Estimated by a model fitted to DFT

TaC(100) [Fm3̄m] deposited on BaMg₂As₂(0001) [P3̄m1]
functional: surrogate r2SCAN+rVV10
remark: this method failed a lab check: work of separation
interfacial work of separation: 0.9 J/m²

Cmcm BaPdS2(110) on I41/amd ScPO4(100)
functional: surrogate r2SCAN+rVV10
interfacial work of separation: 0.5 J/m²